Estimates for ideal, clean interfaces

| Crystal | Method | Remark | Work of separation W_sep [J m-2] |
|---|---|---|---|
| film of C15 ScNi2(111) on silica(101) (P41212) | ML-estimated r2SCAN+rVV10 | this method failed a lab check: work of separation | 3.5 |
| film of tetragonal silver aluminum sulfide (101) on antifluorite lithium oxide (111) | ML-estimated r2SCAN+rVV10 | - | 0.4 |
| dinickel silicide (100)–rhodium(001) interface | ML-estimated r2SCAN+rVV10 | this method has passed no lab check, and failed one on pairs that react | 4.4 |
| film of stannite Cu2CdGeTe4(001) on tetragonal thulium oxyiodide (001) | ML-estimated r2SCAN+rVV10 | - | 0.2 |
| film of L12 CuAu3(100) on CsCl-type NdHg(110) | ML-estimated r2SCAN+rVV10 | - | 2.6 |
| film of rock-salt erbium arsenide (100) on chalcopyrite silver indium telluride (001) | ML-estimated r2SCAN+rVV10 | this method failed a lab check: work of separation | 0.7 |
| film of Heusler Co2MnGe(111) on cubic rubidium hexachloroplumbate (111) | ML-estimated r2SCAN+rVV10 | this method failed a lab check: work of separation | 1.8 |
| Immm Nb3B4(001) on I4/mcm Ta2B(211) | ML-estimated r2SCAN+rVV10 | - | 5 |
| film of cubic lutetium monosulfide (100) on tetragonal Sr2ZnN2(110) | ML-estimated r2SCAN+rVV10 | this method failed a lab check: work of separation | 1.5 |
| film of rhombohedral antimony(0001) on tetragonal TiGa3(112) | ML-estimated r2SCAN+rVV10 | - | 0.9 |
| film of bcc molybdenum(111) on orthorhombic CsS(010) | ML-estimated r2SCAN+rVV10 | this method failed a lab check: work of separation | 1.4 |
| film of AlB2-type ThNi2(10-11) on L12 NbRh3(100) | ML-estimated r2SCAN+rVV10 | - | 4.1 |
| F-43m CdTe(110) on F-43m AlP(110) | ML-estimated r2SCAN+rVV10 | - | 0.6 |
| P42/mnm GeO2(101) on I4/mcm KN3(112) | ML-estimated r2SCAN+rVV10 | - | 0.6 |
| film of orthorhombic BaPdS2(110) on orthorhombic OsAs2(010) | ML-estimated r2SCAN+rVV10 | - | 0.8 |
| film of fcc copper(110) on orthorhombic sodium tetrafluoroaluminate (010) | ML-estimated r2SCAN+rVV10 | this method failed a lab check: work of separation | 0.5 |